# Values estimated by a neural network (not first-principles results)

When glassy aluminum hafnium strontium oxide (Al0.54Hf0.43Sr0.03O1.7) is calculated with ML-r²SCAN with HSE06's shift (remark: a learned potential made the glass; this method failed a lab check), the predicted Tauc gap energy ET is 5.77 eV. When amorphous Ta38Hf31Ti22Zr9 oxide is calculated with ML-r²SCAN with HSE06's shift (remark: a learned potential made the glass; this method failed a lab check), the predicted Tauc gap energy ET is 4.41 eV. When glassy zirconium hafnium yttrium aluminum oxide (Zr0.33Hf0.27Y0.21Al0.19O1.8) is calculated with ML-r²SCAN with HSE06's shift (remark: a learned potential made the glass; this method failed a lab check), the predicted Tauc gap energy ET is 5.36 eV. We ran ML-r²SCAN with HSE06's shift on glassy As-S-Si-Te (24 at.% S, 19 at.% Si and 16 at.% Te, balance As) (remark: a learned potential made the glass; this method failed a lab check) and found that its predicted Tauc gap energy ET is 1.24 eV. When glassy bismuth silicon oxide (Bi0.65Si0.35O1.675) is calculated with ML-r²SCAN with HSE06's shift (remark: a learned potential made the glass; this method failed a lab check), the predicted Tauc gap energy ET is 3.74 eV. We ran ML-r²SCAN with HSE06's shift on glassy tin silicon gallium oxide (Sn0.41Si0.41Ga0.18O1.91) (remark: a learned potential made the glass; this method failed a lab check) and found that its predicted Tauc gap energy ET is 3.43 eV. When amorphous B45Mg55 is calculated with ML-r²SCAN with HSE06's shift (remark: a learned potential made the glass; this method failed a lab check), the predicted Tauc gap energy ET is 2.49 eV. We ran ML-r²SCAN with HSE06's shift on amorphous Hf43Sr38Al19 oxide (remark: a learned potential made the glass; this method failed a lab check) and found that its predicted Tauc gap energy ET is 5.47 eV. We ran ML-r²SCAN with HSE06's shift on amorphous B66P34 oxynitride with 44% N (remark: a learned potential made the glass; this method failed a lab check) and found that its predicted Tauc gap energy ET is 5.13 eV. When amorphous Ge33Sb25Te28S14 is calculated with ML-r²SCAN with HSE06's shift (remark: a learned potential made the glass; this method failed a lab check), the predicted Tauc gap energy ET is 0.42 eV. When glassy tantalum titanium germanium oxide (Ta0.74Ti0.18Ge0.08O2.37) is calculated with ML-r²SCAN with HSE06's shift (remark: a learned potential made the glass; this method failed a lab check), the predicted Tauc gap energy ET is 4.47 eV. When glassy Se-P (19 at.% P, balance Se) is calculated with ML-r²SCAN with HSE06's shift (remark: a learned potential made the glass; this method failed a lab check), the predicted Tauc gap energy ET is 1.53 eV. When glassy As-S-Ge (36 at.% S and 8 at.% Ge, balance As) is calculated with ML-r²SCAN with HSE06's shift (remark: a learned potential made the glass; this method failed a lab check), the predicted Tauc gap energy ET is 1.41 eV. We ran ML-r²SCAN with HSE06's shift on glassy Te-Ag-Se (39 at.% Ag and 8 at.% Se, balance Te) (remark: a learned potential made the glass; this method failed a lab check) and found that its predicted Tauc gap energy ET is 0.53 eV. When glassy Zr-Ta-Ge-S (21 at.% Ta, 13 at.% Ge and 6 at.% S, balance Zr) is calculated with ML-r²SCAN with HSE06's shift (remark: a learned potential made the glass; this method failed a lab check), the predicted Tauc gap energy ET is 2.78 eV. We ran ML-r²SCAN with HSE06's shift on glassy Te-Ge-Ga (23 at.% Ge and 20 at.% Ga, balance Te) (remark: a learned potential made the glass; this method failed a lab check) and found that its predicted Tauc gap energy ET is 0.66 eV. When amorphous Zn40Se35W25 oxide is calculated with ML-r²SCAN with HSE06's shift (remark: a learned potential made the glass; this method failed a lab check), the predicted Tauc gap energy ET is 4.27 eV. We ran ML-r²SCAN with HSE06's shift on glassy Te-Se-Ge (43 at.% Se and 11 at.% Ge, balance Te) (remark: a learned potential made the glass; this method failed a lab check) and found that its predicted Tauc gap energy ET is 0.86 eV. We ran ML-r²SCAN with HSE06's shift on glassy lanthanum titanium zirconium silicon oxide (La0.57Ti0.23Zr0.13Si0.07O1.715) (remark: a learned potential made the glass; this method failed a lab check) and found that its predicted Tauc gap energy ET is 4.73 eV. We ran ML-r²SCAN with HSE06's shift on glassy Si19.5Al19.5O46.3N14.6 (remark: a learned potential made the glass; this method failed a lab check) and found that its predicted Tauc gap energy ET is 5.54 eV. We ran ML-r²SCAN with HSE06's shift on glassy Se-Ga-Ge (35 at.% Ga and 17 at.% Ge, balance Se) (remark: a learned potential made the glass; this method failed a lab check) and found that its predicted Tauc gap energy ET is 1.16 eV. When glassy S-As-Ge (27 at.% As and 21 at.% Ge, balance S) is calculated with ML-r²SCAN with HSE06's shift (remark: a learned potential made the glass; this method failed a lab check), the predicted Tauc gap energy ET is 1.81 eV. We ran ML-r²SCAN with HSE06's shift on glassy Sb-S-Se-In (27 at.% S, 14 at.% Se and 5 at.% In, balance Sb) (remark: a learned potential made the glass; this method failed a lab check) and found that its predicted Tauc gap energy ET is 0.56 eV. When glassy S-Ge-W-Sn (33 at.% Ge, 17 at.% W and 6 at.% Sn, balance S) is calculated with ML-r²SCAN with HSE06's shift (remark: a learned potential made the glass; this method failed a lab check), the predicted Tauc gap energy ET is 1.28 eV.